ML-r2SCAN meta-GGA predicts that Be$_{2}$Cd$_{4}$Sn$_{6}$As$_{3}$P$_{3}$N$_{6}$ in Amm2, orthorhombic has a bulk modulus of 87 GPa.

ML-r2SCAN+rVV10, without spin-orbit coupling, over all directions gives Ag$_{3}$Sc$_{7}$S$_{12}$ in Cccm, orthorhombic a mean electron mass of 0.97 m_e.

ML-r2SCAN meta-GGA predicts that Nb$_{4}$CuC$_{3}$ in P6$_{3}$/mmc, hexagonal has a mean linear thermal expansion at 300 K of 6.5 ppm/K.

ML-r2SCAN meta-GGA predicts that amorphous Fe-Se (41 at.% Se, balance Fe) (remark: a learned potential made the glass) has a static dielectric constant of 14.4.